Machine-learned estimates follow: all values approximate what the named method would give, and none is a calculation or measurement. Some random noise has been added.

System: the Cr (110)/ZnO (10-10) (wurtzite structure) interface after the addition of 11.9 oxygen atoms per square nanometre (remark: this method failed a lab check: a work of adhesion's change between two substrates); functional: ML-r²SCAN+rVV10; relaxed work of adhesion: 0.63 J/m².
For the vacancy-N pair (Vac_{Cd}–N_{Te}) in Cd1 Te1, we find the ML-HSE Eb for neutral pair from neutral constituents (positive if bound) to be -0.5 eV.
Method: ML-HSE; property: binding energy (positive if they attract) (between neutral defects); structure: B at an interstitial site paired with Cl at an interstitial site in anatase TiO₂; value: about 3.74 eV.
In ML-r²SCAN+rVV10, the relaxed separation work associated with an interface holding 4.3 atoms of nitrogen per square nanometre between Ta (110) and TiB (101) (FeB structure) (remark: this method has passed no lab check, and failed one on pairs that react) is 4.05 J/m².
With ML-HSE, the association energy for neutral defects (> 0 is attractive) for v_Te-Bi_Te in cubic ZnTe is 1.4 eV.
The ML-HSE prediction for the E_bind (isolated defects minus complex) for neutral pair from neutral constituents of Hf on Si's site next to interstitial Na in diamond cubic Si (Fd-3m) is about 1.30 eV.
Modelling a single magnesium atom replacing Ge at the interface of Ge (100) with an overlayer of Ni3Ge (remark: an idealized interface) with ML-r²SCAN, one finds that the dopant segregation energy (positive if the dopant prefers the semiconductor interior to every interface site) is -2.22 eV.
The interfacial work of separation (both surfaces relaxed, impurity retained by the one that binds it more strongly) for the W (110)-on-Ni2Si (210) (Co2Si structure) interface carrying manganese at 8.9 atoms per nm² (remark: this method has passed no lab check, and failed one on pairs that react), according to ML-r²SCAN+rVV10, is 4.57 J/m².
Going by ML-r²SCAN, the segregation energy (final minus initial energy as the dopant leaves the semiconductor interior for the best interface site) for interstitial vanadium at an interface site in the Mo3Si/Si (110) stack (remark: an idealized interface) should be -2.77 eV.
Method: ML-HSE; property: E_bind (positive means attraction) for neutral defects; structure: interstitial Pt next to interstitial Pt in zinc-blende SiGe (F-43m, an ordered alloy); value: about 0.92 eV.
The ML-HSE result for the pair binding strength (energy by which the neutral pair lies below its separate neutral constituents) of carbon occupying one Se site as a nearest neighbour of the Si_Se substitutional defect in 1L-WSe2 is 1.6 eV.
At the ML-r²SCAN level, the interfacial segregation energy (energy at the preferred interface site, taking the semiconductor interior as zero) for a single zirconium interstitial at the interface that Si (100) forms with Bi (arsenic type) (remark: an idealized interface) is about -1.29 eV.
The predicted binding energy (positive if they attract) (between neutral defects) for interstitial Co next to interstitial Hf in HfSiO4 (I41/amd), using ML-HSE, is 1.5 eV.
With the ML-HSE functional, the association energy (neutral pair from neutral constituents, positive = bound) for a defect pair of a Zr interstitial and an Au substitutional on Ga in CuAu-I ordered GaInAs2 (ordered alloy) works out to 1.91 eV.
Property: binding energy for neutral defects (positive = bound); system: the Mo–Sc complex (Mo$_{\mathrm{Si}}$–Sc$_{\mathrm{i}}$) in silicon; ML-HSE value: about 2.2 eV.
What does ML-r²SCAN give for the work of separation after relaxation of the Ce (111)/ZrC (001) (rock salt structure) interface after the addition of 7.2e14 atoms/cm² of titanium (remark: not checked against measurements)? 2.62 J/m².
